Sr2MgSbAs(0 0 1) slab (#11); ML-r2SCAN+rVV10; tensile surface stress averaged over directions 0.14 N/m
Ca6MgZn (#66); ML-r²SCAN; reflectance (550 nm) 68.2 %
Au2TlSb (#187); ML-r²SCAN; rms Fermi velocity 9.7 ×10⁵ m/s
Pbcn MgTe2O5(010)/P-3m1 MgAl2C2(0001) junction; ML-r2SCAN+rVV10 with HSE06 band edges; conduction offset (film less substrate) -1.06 eV
CaB2C2 (#140); ML-r²SCAN; Debye temperature of the mean phonon frequency 1200 K
Ca6ScTi4N4 (Pm-3m); ML-r²SCAN; wavelength (dip in reflectance) 459 nm
amorphous Si70La20Al6B4 oxide; ML-r2SCAN+rVV10 (remark: a learned potential made the glass); mean bond length 1.893 Å
La5InCa2 (#140); ML-r²SCAN; Young's modulus 35.1 GPa
Sn2Sb2O7 (#12); ML-r²SCAN; hole polaron mass 2.84 m_e
Na2Ti4Ta4MnN11 (#166); ML-r²SCAN; magnetisation 0.013 T
Y4AgBiO8 (#160), calculated at 300 K; ML-r2SCAN+rVV10; four phonon percent of heat carrying phonons scattering 10.7
LuNi6O8 (#225); ML-r²SCAN; absorption of a small sphere in water (700 to 1350 nm) 10.7 μm²/μm³
NbMoScB2 (#127); ML-r²SCAN; lead of parallel spins over the best other order -1 meV per magnetic atom
glassy Ca67H33 (density 1.760 g/cm³); ML-r2SCAN+rVV10 (remark: a learned potential made the glass; the potential biases the coordination); mean coordination 8.0
RbAsOF3 (#55); ML-r2SCAN+U shifted to the HSE06 gap; refractive index at 589 nm (along c) 1.55
IrSe2 (iridium diselenide) (#205); ML-r²SCAN; size of the spin polarisation at Fermi level 27.0 %
RbNa2NbO4 (#11); ML-r²SCAN; net moment 0.000 μB per atom
Nb2Zr3Os (R-3m); ML-r²SCAN; width of hyperbolic range 0.000 eV
B8H4N8 (P21); ML-r2SCAN+rVV10; minimum lattice thermal conductivity 2.05 W/(m K)
V4GaGeN2 (#187); ML-r²SCAN; volume 11.9 Å³ per atom
HfFe5ReAs3P2 (#7); ML-r²SCAN; permittivity at 633 nm (ε2) 21.7
MgV2(PO4)2 (#15); ML-r2SCAN+U; distance to the next conduction band of its spin 0.27 eV
Sc8B (Cmcm); ML-r²SCAN; cohesive energy 4.33 eV/atom
Rb2NpS4 (#139); ML-r2SCAN + spin-orbit coupling; conduction spin splitting coefficient α 0.0000 eV Å